Rough figures, taken from calculations and perturbed at random.

Approximate r2SCAN predicts the max. ETS over solute jumps for the Ni–vacancy pair moving on the Ag sublattice in Ag to be 1.3 eV.
Going by approximate r2SCAN, the max. ETS over solute jumps for the Ti–vacancy pair moving on the Sc sublattice in bixbyite Sc2O3 (-2 charge state) should be about 3.09 eV.
Note that the approximate r2SCAN max. ETS over solute jumps for Sn migration by the vacancy mechanism in SiC (F-43m, 3C, on Si's site, paired with a vacancy of Si, charge -1, unpaired electrons: 1) (remark: The final single points moved r2SCAN's barrier by -0.13 eV, so it depends on the k-points, or on which electronic state a run finds; At the lowest form or the saddle a carrier is only weakly bound, and spreads over much of the supercell) is about 3.3 eV.
Result for the Ru–vacancy pair moving on the Rh sublattice in Rh, approximate r2SCAN level, max. ETS over solute jumps: about 2.26 eV.
Approximate HSE06 | the Sr–vacancy pair moving on the Zr sublattice in monoclinic ZrO2 (-6 charge state) (remark: The guest and the vacancy have formal charges of one sign, so they may repel, and be kept together only by the definition) | max. ETS over solute jumps | about 1.83 eV
Within approximate r2SCAN, the max. ETS over solute jumps for Y migration by the vacancy mechanism in Sc2O3 (Ia-3, bixbyite, on Sc's site, paired with a vacancy of Sc, charge -3) comes to 3.15 eV.
Going by approximate HSE06, the max. ETS over solute jumps for the N–vacancy pair moving on the O sublattice in monoclinic ZrO2 (+1 charge state) should be 2.27 eV.
Next is the Cl–vacancy pair moving on the S sublattice in bulk 2H-MoS2 (+1 charge state) (remark: In r2SCAN, at the highest saddle, a mostly empty level lies below the host's valence edge, so the defect may not quite hold this charge there), where approximate r2SCAN puts the max. ETS over solute jumps at 2.95 eV.
The table lists the approximate r2SCAN max. ETS over solute jumps for Re migration by the vacancy mechanism in Rh (Fm-3m, fcc, on Rh's site, paired with a vacancy of Rh) as about 2.7 eV.
Evaluating the max. ETS over solute jumps for the Hf–vacancy pair moving on the Zr sublattice in monoclinic ZrO2 (-4 charge state) with approximate r2SCAN gives about 1.8 eV.
For the Be–vacancy pair moving on the B sublattice in zinc-blende BN (-4 charge state) (remark: The guest and the vacancy have formal charges of one sign, so they may repel, and be kept together only by the definition), approximate HSE06 gives the max. ETS over solute jumps as about 1.68 eV.
The max. ETS over solute jumps for the S–vacancy pair moving on the O sublattice in β-Ga2O3 (+2 charge state), according to approximate r2SCAN, is about 1.2 eV.
Note on the Ca–vacancy pair moving on the Ga sublattice in GaN (-4 charge state) (remark: The guest and the vacancy have formal charges of one sign, so they may repel, and be kept together only by the definition): max. ETS over solute jumps with approximate HSE06 is about 0.53 eV.
System: N migration by the vacancy mechanism in Y3Al5O12 (Ia-3d, garnet, on O's site, paired with a vacancy of O, charge +1); functional: approximate HSE06; max. ETS over solute jumps: 0.6 eV.
The approximate r2SCAN functional places the max. ETS over solute jumps for the Nb–vacancy pair moving on the W sublattice in W at about 1.73 eV.
Going by approximate r2SCAN, the max. ETS over solute jumps for the Cl–vacancy pair moving on the O sublattice in bixbyite Sc2O3 (+1 charge state) (remark: At the lowest form or the saddle a carrier is only weakly bound, and spreads over much of the supercell) should be about 1.94 eV.
